This document contains no calculations or measurements, only machine-learned estimates of what each named method would give. Some random noise has been added.

In estimated HSE06, the neutral-state binding energy associated with silicon containing Ta substituting for Si and one F atom in place of a host Si atom as nearest neighbours is about 2.7 eV.
With estimated HSE06, the pair dissociation energy (energy needed to split the neutral pair into isolated neutral defects) for the S_i defect adjacent to one Nb atom in an interstitial position in germanium is 1.1 eV.
Turning to silicon with substitutional Cd on the Si site sitting right next to a single vanadium interstitial, the estimated HSE06 defect binding energy (pair and separate parts all uncharged, positive means bound) amounts to 1.6 eV.
The estimated HSE06 prediction for the binding energy (cost of moving the two defects far apart, all species neutral) of a single N interstitial and an extra Co atom between lattice sites on neighbouring sites in SiGe, ordered as zinc blende (the real alloy is random) is 1.7 eV.
Entry for W on the Si sublattice adjacent to one Y atom in place of a host Si atom in SiGe (F-43m): estimated HSE06 neutral complex binding energy = 1.20 eV.
For the vacancy-dopant cluster Se3V in Ge with the Nb_i defect attached (remark: all defects neutral), the stepwise interstitial binding energy at the estimated HSE06 level of theory is 2.1 eV.
